README: all listed values are machine-learned estimates of what the stated method would give and should not be cited as calculations or measurements. Some random noise has been added.

Method: ML-HSE06; property: neutral complex binding energy; structure: the O-on-S substitution as a nearest neighbour of a vacant S site in zinc-blende ZnS; value: 0.5 eV.
According to ML-HSE06, the pairwise binding energy for the vanadium interstitial next to an interstitial Cl atom in quartz-type GeO2 (remark: all defects neutral) equals 4.2 eV.
System: a defect pair in BN (P63/mmc) with Si occupying one N site next to the Si-on-N substitution (remark: all defects neutral); functional: ML-HSE06; pair binding energy: 1.2 eV.
Within the ML-HSE06 approximation, the pair binding energy (neutral charge states, negative if unbound) for an interstitial Na atom with the Sb-on-Zn substitution as its nearest neighbour in zinc-blende ZnS takes the value 1.0 eV.
Within ML-HSE06, the binding energy (cost of moving the two defects far apart, all species neutral) for zinc-blende ZnS with the Ca-on-Zn substitution sitting right next to P at a site normally held by Zn comes to 1.0 eV.
Going by ML-HSE06, the pair stabilization energy (energy saved by combining two neutral defects into a neutral complex) for the Bi-on-N substitution directly beside C substituting for N in BN (F-43m) should be 2.6 eV.
For interstitial Hf and one S atom in place of a host O atom in adjacent positions in the SnO2 (P42/mnm) lattice (remark: all defects neutral), ML-HSE06 gives the defect-pair binding energy as about 0.2 eV.
The predicted neutral complex binding energy for the product of an added W atom on top of the layer falling into a vacancy left by a missing Mo atom in monolayer MoTe2, using ML-HSE06, is about 4.10 eV.
In the ML-HSE06 description of bixbyite Sc2O3 containing one Mo atom in an interstitial position and a single Sc vacancy as nearest neighbours, the defect-pair binding energy (all species neutral, positive for attraction) is 10.1 eV.
If ML-HSE06 is used for the Na_i defect and the H_F substitutional defect side by side in fluorite CaF2 (remark: all defects neutral), the resulting binding energy is 4.7 eV.
Within the ML-HSE06 approximation, the pair binding strength (energy by which the neutral pair lies below its separate neutral constituents) for the first-neighbour pair formed by one C atom in place of a host Zn atom and an interstitial Sc atom in wurtzite ZnO takes the value about 2.4 eV.
Within ML-HSE06, the neutral-pair binding energy (positive when the pair is more stable than its separate neutral parts) for interstitial Ti next to an extra Ti atom between lattice sites in ZnTe (F-43m) comes to 1.00 eV.
If ML-HSE06 is used for the F_O substitutional defect with a single C interstitial as its nearest neighbour in HfZrO4 (Pc), the resulting neutral-pair binding energy is 1.85 eV.
The short answer is that the ML-HSE06 neutral complex binding energy for the first-neighbour pair formed by Ni occupying one Ge site and Ni at an interstitial site in GeO2 (P42/mnm) is 3.3 eV.
Density functional theory with ML-HSE06 puts the defect-pair binding energy (all species neutral, positive for attraction) for substitutional La on the W site adjacent to the Sb_W substitutional defect in bulk 2H-WSe2 at 0.6 eV.
Modelling a pair of adjacent defects in bixbyite Sc2O3 comprising Te on the O sublattice and interstitial H with ML-HSE06, one finds that the association energy (energy released on pairing, with all species neutral) is about -0.5 eV.
